Estimated by a model fitted to DFT

Compound  System  Method  Remark  Result
cuprite Cu2O  complex of rhenium substituting for copper and a tin atom occupying a copper site  ML-estimated HSE06  shallow levels aren't counted  transition level below conduction band (+1/0) 0.43 eV
ZB InP  Nb occupying one In site directly beside Ni on the In sublattice  estimated HSE06  shallow levels aren't counted  +1/0 level below the conduction band minimum 0.36 eV
rutile GeO2  complex of Cd occupying one Ge site and Te substituting for O at nearest-neighbour separation  ML-estimated HSE06  shallow levels aren't counted  energy of the -1/-2 transition below the conduction band bottom 1.32 eV
β-Ga2O3  single F atom replacing O next to the Si_O substitutional defect  ML-estimated HSE06  shallow levels aren't counted  +5/+3 level below the conduction band minimum 2.32 eV